Surrogate-model predictions

Q: What does estimated r2SCAN+rVV10 give for P63/mmc Ti2GaC(0001) on I4/mcm Ta2Si(101)?
A: The work of separation is 4.1 J/m².